Estimates for ideal, clean interfaces

At the ML-estimated r²SCAN+rVV10 level, Pnnm CaBr2(010) on P-3m1 BaMg2P2(10-11) shows an interfacial work of separation of 0.33 J/m^2.

According to ML-estimated r²SCAN+rVV10, ErSb (100) [Fm-3m] on a V2AlC (0001) [P6_3/mmc] substrate has an interfacial work of separation of 2.67 J/m^2.

At the ML-estimated r²SCAN+rVV10 level, Pm-3m NdHg(100) on Fm-3m GdSb(100) shows an interfacial work of separation of 1.87 J/m^2.

At the ML-estimated r²SCAN+rVV10 level, P-3m1 Sb2Te(0001) on I4/mmm WSi2(001) shows an interfacial work of separation of 1 J/m^2.

At the ML-estimated r²SCAN+rVV10 level, AuSn (10-11) [P6_3/mmc] on a ScPt3 (110) [Pm-3m] substrate shows an interfacial work of separation of 3.14 J/m^2.

At the ML-estimated r²SCAN+rVV10 level, Pm-3m Ni3Si(110) on Pm-3m HoTl(110) shows an interfacial work of separation of 3.45 J/m^2.

At the ML-estimated r²SCAN+rVV10 level, TiSe2 (0001) [P-3m1] on a MoSi2 (001) [I4/mmm] substrate shows an interfacial work of separation of 0.97 J/m^2.

According to ML-estimated r²SCAN+rVV10, Al (001) bonded to Ta2Si (112) (CuAl2 type) (remark: this method has passed no lab check, and failed one on pairs that react) has an interfacial work of separation of 3.2 J/m^2.

At the ML-estimated r²SCAN+rVV10 level, Fe (110) [Im-3m] on a SrRuO3 (010) [Pnma] substrate shows an interfacial work of separation of 3.54 J/m^2.

According to ML-estimated r²SCAN+rVV10, Hf5Ge3 (10-10) [P6_3/mcm] on a Pd (111) [Fm-3m] substrate has an interfacial work of separation of 5.08 J/m^2.

According to ML-estimated r²SCAN+rVV10, Rh (100) [Fm-3m] on a PtSn (10-11) [P6_3/mmc] substrate has an interfacial work of separation of 3.54 J/m^2.

At the ML-estimated r²SCAN+rVV10 level, TaN (10-11) [P-62m] on a Ni3Sn4 (100) [C2/m] substrate shows an interfacial work of separation of 2.64 J/m^2.

At the ML-estimated r²SCAN+rVV10 level, RbGeI3 (100) [Pm-3m] on a NbFeSb (100) [F-43m] substrate shows an interfacial work of separation of 1.25 J/m^2.

At the ML-estimated r²SCAN+rVV10 level, NiAl (110) bonded to LaPO4 (001) (monazite type) (remark: this method failed a lab check: a work of adhesion's change between two substrates) shows an interfacial work of separation of 0.75 J/m^2.

At the ML-estimated r²SCAN+rVV10 level, Li(110) on YPO4(100) (zircon structure) (remark: this method failed a lab check: a work of adhesion's change between two substrates) shows an interfacial work of separation of 1.07 J/m^2.

According to ML-estimated r²SCAN+rVV10, PrPt2 (110) [Fd-3m] on a ZrB2 (10-11) [P6/mmm] substrate has an interfacial work of separation of 3.39 J/m^2.